README: all listed values are machine-learned estimates of what the stated method would give and should not be cited as calculations or measurements. Some random noise has been added.

In the case of the Zr$_{3}$Au/Ge (001) interface with one silver atom in an interstitial position (remark: an idealized interface), the segregation energy (negative when the best interface site is more stable than a site inside the semiconductor) from ML-estimated r2SCAN is -2.4 eV.
Our ML-estimated r2SCAN estimate of the best-site segregation energy for one tin atom in place of a host Si atom sitting between the Ni$_{3}$Sb (relaxed from COD 1537947) film and the Si (001) surface (remark: an idealized interface) is about -0.12 eV.
Q: What is the ML-estimated r2SCAN segregation energy per atom (most stable interface position minus a position inside the semiconductor) for a single iron interstitial at the interface that Ge (111) forms with ZrRu (relaxed from COD 1539013) (remark: an idealized interface)? A: -3.4 eV.
The ML-estimated r2SCAN data give the segregation energy (minimum dopant energy over interface sites minus its energy within the semiconductor) for an interface between Sn and Ge (001) containing one hafnium atom in an interstitial position (remark: an idealized interface) as -2.2 eV.
As for a single tin atom replacing Si at the junction of YCu$_{2}$ and Si (111) (remark: an idealized interface), the segregation energy (dopant energy at the best interface site minus that inside the semiconductor) with ML-estimated r2SCAN comes out at about -0.3 eV.
Note on a single germanium atom replacing Si at the interface between BaGe$_{6}$ and Si (110) (remark: an idealized interface): interfacial segregation energy (energy at the preferred interface site, taking the semiconductor interior as zero) with ML-estimated r2SCAN is -0.28 eV.
